Machine-learning estimates, not calculations

| Formula | Method | Remark | Ideal work of separation [J/m²] |
|---|---|---|---|
| Cmc21 WP2(010) on P4/mmm CuAu(110) | estimated r2SCAN+rVV10 | - | 1.97 |
| film of Ni(111) on InTaO4(−111) | estimated r2SCAN+rVV10 | this method failed a lab check: a work of adhesion's change between two substrates | 1.53 |
| α-Ti3SiC2(0001) on a cubic ZrB12(111) substrate | estimated r2SCAN+rVV10 | - | 8.38 |
| film of Fe(110) on baddeleyite-structured ZrO2(111) | estimated r2SCAN+rVV10 | this method failed a lab check: a work of adhesion's change between two substrates | 1.51 |
| trigonal Sm2O2Se(01-11) on a tetragonal SnO(001) substrate | estimated r2SCAN+rVV10 | - | 0.33 |
| 3C-Ag(110) on a cubic ScPt3(100) substrate | estimated r2SCAN+rVV10 | - | 2.96 |
| monoclinic TaAs2(20-1) on a rhombohedral RbLuSe2(11-20) substrate | estimated r2SCAN+rVV10 | this method failed a lab check: work of separation | 0.63 |
| trigonal TiSe2(0001) on a cubic BaF2(110) substrate | estimated r2SCAN+rVV10 | this method failed a lab check: work of separation | 0.25 |
| Pm-3m Ti3AlC(100) on Pm-3m TbZn(110) | estimated r2SCAN+rVV10 | - | 2.8 |
| R-3m Y2C(10-14) on P4/mbm Hf3Ge2(100) | estimated r2SCAN+rVV10 | - | 2.44 |
| hexagonal InGaO3(0001) on a cubic CsCl(100) substrate | estimated r2SCAN+rVV10 | - | 0.75 |
| monoclinic BiVO4(010) on a trigonal CaCd2P2(0001) substrate | estimated r2SCAN+rVV10 | - | 0.76 |
| cubic RuTe2(100) on a cubic SrSe(100) substrate | estimated r2SCAN+rVV10 | - | 0.44 |
| face-centered cubic Al(100) on an orthorhombic PrScO3(100) substrate | estimated r2SCAN+rVV10 | this method failed a lab check: work of separation | 1.39 |
| Pm-3n Nb3Sn(111) on Fm-3m InTe(111) | estimated r2SCAN+rVV10 | - | 2.52 |
| cubic ThN(111) on a monoclinic TaSb2(10-1) substrate | estimated r2SCAN+rVV10 | - | 2.25 |